a Lu₃Pd₄(118) slab in I4/mmm, No. 139 was studied in ML-r²SCAN+rVV10, where its work function equals 3.64 eV.
Within ML-DFT (r2SCAN), KIO2F2 in Pca21 (remark: without LO-TO splitting) is found to have a highest optical phonon frequency at Γ of 854 1/cm.